Compound & Space group & System & Method & Remark & (−/0) thermodynamic transition level above the valence band edge [eV] \\
\hline
ZnAl$_{2}$S$_{4}$ & I-42m, no. 121 & N$_{\mathrm{S}}$ center & ML-HSE06 & further charges may be stable & 1.02 \\
HfMg$_{6}$Ti$_{2}$P$_{3}$N$_{13}$ & P-1, no. 2 & S$_{\mathrm{N}}$ center & ML-r2SCAN with HSE06 band edges & further charges may be stable & 2.85 \\